Estimates for ideal, clean interfaces

When Pm$\bar{3}$m TbHg(100)/Pnma SrNbO$_{3}$(010) is calculated with ML-r2SCAN+rVV10, the work of separation is 2.49 J/m².

We ran ML-r2SCAN+rVV10 on Pnma YScO$_{3}$(100)/F$\bar{4}$3m GaAs(110) and found that its work of separation is 1.34 J/m².